Estimated by a model fitted to DFT

| compound | case | method | remark | transition level above valence band (-3/-4) [eV] |
|---|---|---|---|---|
| monoclinic hafnium dioxide | (S_O–C_i) defect complex | surrogate hybrid DFT (HSE06) | shallow levels aren't counted | 5.65 |